Machine-learning estimates, not calculations

zinc-blende GaP, Luᵢ diffusion, 1+ charge state by ML-predicted HSE → migration barrier 1.52 eV
alpha-quartz SiO₂ in P3₂21, #154, defect pair of a N-for-O substitution and C in an interstitial position by ML-HSE (remark: shallow levels aren't counted) → (3−/−) transition level above the valence band 6.99 eV
monoclinic HfO₂, defect pair of Cu in an interstitial position and F in an interstitial position by estimated HSE (remark: shallow levels aren't counted) → (0/+) donor level below the conduction band 3.07 eV
zincite (ZnO), defect pair of a Sn-for-Zn substitution and the O self-interstitial by surrogate HSE → E_bind (neutral defects, positive = bound) 0.7 eV
HfZrO4 in Pc, B on Hf's site next to Fe on Zr's site, an ordered alloy by ML-estimated HSE (remark: shallow levels aren't counted) → (2+/3+) triple donor level above the valence band 0.39 eV
diamond cubic Si in Fd-3m, #227, defect pair of Te at a substitutional site and Na in an interstitial position by ML-estimated HSE → E_bind (Te_Si⁰ + Naᵢ⁺ ⇌ (Te_Si–Naᵢ)⁺, positive = bound) 0.41 eV
3C-SiC in F-43m, Se on Si's site next to Se on Si's site by estimated HSE → E_bind (Se_Si⁺ + Se_Si⁺ ⇌ (Se_Si–Se_Si)²⁺, positive = bound) 0.11 eV
rutile GeO₂ in P4₂/mnm, #136, defect pair of a Na-for-Ge substitution and Be in an interstitial position by ML-HSE → E_bind (neutral defects, positive = bound) 8.02 eV
zinc-blende GaAs, defect pair of a Ga antisite on the As site and a Mo-for-Ga substitution by ML-predicted HSE (remark: shallow levels aren't counted) → (−/0) acceptor level above the valence band 0.81 eV
beta-Si₃N₄, defect pair of a Ba-for-Si substitution and a Zr-for-Si substitution by estimated HSE → E_bind (Ba_Si⁰ + Zr_Si⁰ ⇌ (Ba_Si–Zr_Si)⁰, positive = bound) 0.78 eV
InGaZnO₄ in P2/m, #10, defect pair of a Mg-for-In substitution and a Ta-for-Zn substitution, ordered alloy structure by ML-predicted HSE (remark: shallow levels aren't counted) → (+/2+) double donor level above the valence band 2.7 eV
β-Ga₂O₃ in C2/m, #12, defect pair of a P-for-O substitution and Co in an interstitial position by ML-HSE (remark: shallow levels aren't counted) → (0/+) donor level above the valence band 2.92 eV
monoclinic ZrO₂, Naᵢ diffusion, 1+ charge state by estimated r²SCAN → migration barrier 2.33 eV
sapphire (Al₂O₃), defect pair of a C-for-O substitution and an O antisite on the Al site by surrogate HSE → E_bind (neutral defects, positive = bound) 4.49 eV
wurtzite AlN, defect pair of K in an interstitial position and the N self-interstitial by ML-estimated HSE → E_bind (neutral defects, positive = bound) 4.11 eV
diamond-cubic Ge, defect pair of the Ge self-interstitial and Li in an interstitial position by surrogate HSE (remark: shallow levels aren't counted) → (−/+) transition level above the valence band 0.71 eV
wurtzite GaN in P6₃mc, #186, defect pair of a Si-for-Ga substitution and Cr in an interstitial position by estimated HSE → E_bind (Si_Ga⁺ + Crᵢ²⁺ ⇌ (Si_Ga–Crᵢ)³⁺, positive = bound) -0.96 eV
MgO in Fm-3m, #225, defect pair of a Ga-for-Mg substitution and an Y-for-Mg substitution by ML-HSE (remark: shallow levels aren't counted) → (0/2+) transition level above the valence band 5.13 eV
zircon-type ZrSiO₄, defect pair of a Ge-for-Zr substitution and a Ta-for-Zr substitution by ML-predicted HSE (remark: shallow levels aren't counted) → (3−/2−) triple acceptor level above the valence band 6.29 eV
LiTaO3 in R3c, Co migration by the interstitial mechanism, rhombohedral, charge +3 by ML-r²SCAN → migration barrier 2.13 eV
wurtzite BeO in P63mc, P on Be's site next to interstitial H by surrogate HSE (remark: shallow levels aren't counted) → (2+/4+) transition level above the valence band 2.01 eV
h-BN in P6₃/mmc, #194, defect pair of a Si-for-B substitution and Be in an interstitial position by surrogate HSE → E_bind (Si_B⁺ + Beᵢ²⁺ ⇌ (Si_B–Beᵢ)³⁺, positive = bound) -1.47 eV
Si₂N₂O in Cmc2₁, #36, defect pair of a S-for-O substitution and a S-for-O substitution by ML-predicted HSE → E_bind (E_F at the CBM, positive = bound) 0.06 eV
bulk 2H-MoS₂, Caᵢ diffusion, 2+ charge state by ML-r²SCAN → migration barrier 1.42 eV
cubic Y₂O₃ in Ia-3, #206, defect pair of a La-for-Y substitution and Cl in an interstitial position by estimated HSE → E_bind (La_Y⁰ + Clᵢ⁺ ⇌ (La_Y–Clᵢ)⁺, positive = bound) 0.23 eV
zinc-blende SiGe, defect pair of a Bi-for-Ge substitution and a Sn-for-Ge substitution, ordered alloy structure by estimated HSE → E_bind (Bi_Ge⁺ + Sn_Ge⁰ ⇌ (Bi_Ge–Sn_Ge)⁺, positive = bound) -0.03 eV
C in Fd-3m, In on C's site next to interstitial Li by ML-predicted HSE → E_bind (In_C⁻ + Liᵢ⁺ ⇌ (In_C–Liᵢ)⁰, positive = bound) 2.3 eV
hexagonal La2O3 in P-3m1, F on O's site next to P on O's site by estimated HSE (remark: shallow levels aren't counted) → (2+/4+) transition level above the valence band 2.24 eV
zinc-blende BAs, vacancy-mediated Y diffusion on the B sublattice, 3- charge state by estimated r²SCAN → migration barrier 3.84 eV